Machine-learning estimates for possibly hypothetical materials

When amorphous germanium scandium oxide (Ge0.62Sc0.38O1.81) is calculated with an ML model of a learned potential, the mass density (ρ) is 3.70 g/cm³.
We ran ML-r2SCAN on InSrRbO3 in P4mm and found that its effective mass of a hole (m*h) is 1.63 m0.
When a V(H) center in AgC3N2H6S in P-1 is calculated with ML-HSE06 (remark: further charges may be stable), the trap level Et − Ev (0/−1) is 4.08 eV.
We ran ML-r2SCAN on Mg2SiO4 in Pnma and found that its r2SCAN electronic dielectric constant is 2.73.
When In0.6875Al0.125Ga0.1875P/Zn0.5625Mg0.4375S0.75Te0.25 on InAs0.0625P0.9375(001) is calculated with ML-HSE06 + SOC (remark: this method failed a lab check), the band offset CBM(Zn0.5625Mg0.4375S0.75Te0.25) − CBM(In0.6875Al0.125Ga0.1875P) is 0.39 eV.
We ran ML-r2SCAN on NaSr3InO6 in R-3c (at 300 K) and found that its isotopically pure κph is 4.0 W/(m·K).
When the (132) face of Sc3BaO5 in Cmcm is calculated with ML-r2SCAN, the electron work function is 2.44 eV.
We ran ML-r2SCAN+rVV10 on Rb3Pb2O8 in P-1 (remark: without LO-TO splitting) and found that its maximum zone-center phonon frequency (no LO-TO splitting) is 911 cm⁻¹.
We ran ML-r2SCAN with hybrid band edges on a film of amorphous InVO4 on GaN (remark: a learned potential made the glass; this method failed a lab check) and found that its conduction band offset (InVO4 relative to GaN) is 0.27 eV.
We ran an ML model of the study of adsorption in HSE06+D4 (starting from r2SCAN's structures) on the (0001) face of BiAsS3 in R3m and found that its C adsorption energy (HSE06+D4) is 4.67 eV.
We ran ML-r2SCAN on BeTe(001) with a ZrRuSi overlayer and found that its interface energy per unit area is 0.84 J/m2.
We ran ML-r2SCAN+rVV10 with HSE06 band edges on body-centered cubic Na(110) on top of anosovite-type Ta3N5(001) (remark: this method failed a lab check) and found that its φBn is 0.09 eV.
When monoclinic SrNb2O6(010) on cubic PbTe(110) is calculated with ML-r2SCAN+rVV10 with HSE06 band edges, the band offset VBM(SrNb2O6) − VBM(PbTe) is -3.43 eV.
We ran ML-r2SCAN+rVV10 on In3AsSe2 in P-3m1 and found that its bulk modulus B is 67 GPa.
We ran ML-r2SCAN on Y4InC2Bi in P-6m2 and found that its shear elastic modulus is 46.5 GPa.
We ran an ML model of a dielectric-dependent hybrid + SOC on the interface of La0.5Y0.5LuO3 with LaScO3, coherently strained to (001)-oriented NdScO3 (remark: this method failed a lab check) and found that its band offset VBM(La0.5Y0.5LuO3) − VBM(LaScO3) is 0.46 eV.
We ran ML-r2SCAN with HSE06 band edges on RhIn on AlGaAs2(001) (remark: this method failed a lab check) and found that its φBn is 0.99 eV.
We ran ML-HSE06 on GaCdCuS3 in P-4 and found that its optical permittivity ε_opt is 5.94.
We ran ML-r2SCAN with hybrid band edges on a film of amorphous Zr0.6Ti0.4O2 on InAlAs2 (remark: a learned potential made the glass; this method failed a lab check) and found that its conduction band offset (Zr0.6Ti0.4O2 relative to InAlAs2) is 0.80 eV.
We ran ML-r2SCAN on Pt8IrMo3Mn9 in F-43m and found that its shear elastic modulus is 87 GPa.
When amorphous Zn0.8B0.2O1.1 on GaN is calculated with ML-r2SCAN with hybrid band edges (remark: a learned potential made the glass; this method failed a lab check), the conduction band offset (Zn0.8B0.2O1.1 relative to GaN) is 0.25 eV.
We ran ML-r2SCAN on amorphous Ga55Al45 oxide (remark: a learned potential made the glass) and found that its energy of formation per atom is -2.63 eV/atom.
We ran ML-r2SCAN with hybrid band edges on amorphous Lu0.6Mg0.4O1 on 4H-SiC (remark: a learned potential made the glass; this method failed a lab check) and found that its conduction band offset (Lu0.6Mg0.4O1 relative to 4H-SiC) is -0.19 eV.
When La3Hf2Ge4Pt4 in P1 is calculated with ML-r2SCAN+rVV10, the bulk modulus B is 120 GPa.